Learned estimates of DFT results for possibly hypothetical materials

We ran ML-r²SCAN on Ag$_2$HfF$_6$ (P$\bar{6}$2m, hexagonal) and found that its cohesive energy E$_c$ including the spin-orbit interaction is 4.7 eV atom⁻¹.
When YFeAl3 (Pnma) is calculated with ML-r²SCAN, the ρλ product along the best axis is 17 ×10⁻¹⁶ Ω m².
We ran ML-DD-r2SCANH with spin-orbit coupling on SiAsSe (P21) and found that its offset of the lowest direct gap above the band gap computed with DD-r²SCANH is 0.25 eV.
When PbO(100)/HfIr$_3$(110) is calculated with ML-r2SCAN+rVV10, the minimum atom–atom distance between film and substrate is 2.3 Å.
When AgZnGa (P$\bar{6}$m2, hexagonal) is calculated with ML-r²SCAN, the ħω of the lowest plasmon is 12 eV.
When TiVO$_4$ (P2/c, monoclinic) is calculated with ML-r2SCAN+U and HSE06, the reflectance in the transparent region below the gap is 0.19.
We ran ML-r2SCAN+rVV10 on Be$_3$Ga$_2$Se$_6$ (R3, rhombohedral) (at 300 K) and found that its four-phonon scattering as a percentage of all scattering of heat-carrying phonons is 4.7.
We ran ML-r²SCAN on YPd12C4 (Im-3) and found that its wavelength of the dip in reflectivity is 481 nm.